Machine-learning estimates, not calculations

Cu2O(110) (Pn-3m) on a RbI(110) (Fm-3m) substrate by ML-r2SCAN+rVV10 -> work of separation 0.78 J/m²
BaSiF6(11-20) (R-3m) on a HfS3(001) (P2_1/m) substrate by ML-r2SCAN+rVV10 -> work of separation 0.22 J/m²
LaAlO3(10-14) (R-3c) on a MgTiO3(01-12) (R-3) substrate by ML-r2SCAN+rVV10 -> work of separation 1.4 J/m²
Zr2InN(0001) (P6_3/mmc) on a TeO3(0001) (R-3c) substrate by ML-r2SCAN+rVV10 (remark: this method failed a lab check: work of separation) -> work of separation 7.97 J/m²
CaGeN2(110) (I-42d) on a KYS2(0001) (R-3m) substrate by ML-r2SCAN+rVV10 -> work of separation 0.64 J/m²
Ba(110) on top of MgF2(101) (rutile type) by ML-r2SCAN+rVV10 (remark: this method failed a lab check: a work of adhesion's change between two substrates) -> work of separation 0.56 J/m²
Ca2Si(001) (Pnma) on a BaO2(001) (I4/mmm) substrate by ML-r2SCAN+rVV10 -> work of separation 0.97 J/m²
Ag(111) (Fm-3m) on a SiO2(100) (I-42d) substrate by ML-r2SCAN+rVV10 (remark: this method failed a lab check: work of separation) -> work of separation 1.42 J/m²